# Neural-network predictions

ML-DFT (r2SCAN) gives TmScB₂O₆ in R3̄ a hole mass of 2.0 m0. ML-DFT (r2SCAN) gives Gd3Si5 on GaN(10-10) an interfacial energy γ of 0.5 J/m2. ML-r²SCAN+U predicts that SnCoMgI₆ in P6̄2m has a formation energy of -0.7 eV/atom. ML-r²SCAN with HSE06 band edges gives an YAu/InAlAs₂(001) stack (remark: this method failed a lab check) an n-type SBH of 0.2 eV. ML-r²SCAN+U+rVV10 predicts that Pt₃BiO₈ in I4/mmm (remark: without LO-TO splitting) has a maximum zone-center phonon frequency (no LO-TO splitting) of 669 cm-1. ML-DFT (r2SCAN) gives Ga₂Mg₂Li₄Ge₃O₁₃ in P1 an elastic shear modulus of 38 GPa. ML-r²SCAN+rVV10 predicts that a-Hf₀.₇₁Si₀.₂₉O₀.₈N₀.₈ (remark: a learned potential made the glass) has a density of 8.2 g/cm^3. ML-hybrid DFT (HSE06) predicts that IrGa₂Y in R3̄m has an estimated electronic band gap of 0.0 eV. ML-hybrid DFT (HSE06) gives PtPd₂Ag₅Zn₃Gd in P6̄m2 an estimated electronic band gap of 0.0 eV. ML-r²SCAN+rVV10 predicts that C3H7BaN3O3S3 in P21/c has an estimated electronic band gap of 3.2 eV. ML-r²SCAN+rVV10 predicts that La₆Ge₃SeS₂ in C2/m has a bare plasma frequency ωpl of 1.4 eV. ML-r²SCAN+U+rVV10 predicts that Sr5Mn15I16Br24 in I4/m has a hole mass of 4 m0. ML-DFT (r2SCAN) predicts that InK₃S₃ in R3̄ has an estimated electronic band gap of 2.7 eV. ML-DFT (r2SCAN) predicts that PGeAs in C2 has an estimated electronic band gap of 1.1 eV. ML-DFT (r2SCAN) predicts that VMgLuO₅ in Pna2₁ has a hole mass of 6 m0. ML-r²SCAN with hybrid band edges gives the Ga₀.₆Ta₀.₄O₁.₉–4H-SiC interface (remark: a learned potential made the glass; this method failed a lab check) an electron barrier height of 0.3 eV.